Rough figures, taken from calculations and perturbed at random

approximate HSE06 run on bixbyite In2O3 (Ia-3), vacancy on the indium site (remark: v_In(+2) can rearrange into a lower defect; the host may rearrange around v_In(+2); the host may rearrange around v_In(+1)) finished: depth of the +2/+1 level below the CBM = 1.13 eV
approximate HSE06 run on monoclinic HfO2 (P21/c), W on the Hf sublattice with Lu substituting for Hf as its nearest neighbour finished: charge transition level (-1/-2) below the conduction band minimum = 0.96 eV
approximate HSE06 run on beta-Ga2O3 (C2/m), complex of Be on the Ga sublattice and substitutional Fe on the Ga site at nearest-neighbour separation finished: transition level below conduction band (+1/0) = 3.01 eV
approximate HSE06 run on rutile SnO2, Ga_Sn-Sb_Sn pair finished: E_C − ε(+1/0) = 2.13 eV
approximate HSE06 run on bixbyite Sc2O3, Zr on the Sc sublattice immediately neighbouring N substituting for O finished: 0/-2 thermodynamic level below the CBM = 0.35 eV
approximate HSE06 run on zinc-blende GaAs, Cu on Ga's site next to N on As's site finished: ε(0/-1) measured down from the conduction band edge = 1.24 eV
approximate HSE06 run on β-Si3N4, Si replacing a N atom beside a Si atom occupying a N site finished: 0/-2 transition level relative to the CBM (downward) = 0.95 eV
approximate HSE06 run on Si2N2O (Cmc21), 1NN complex of the N monovacancy with the C_N substitutional defect (remark: C_N–v_N can rearrange into a lower defect) finished: transition level below conduction band (-1/-2) = 2.15 eV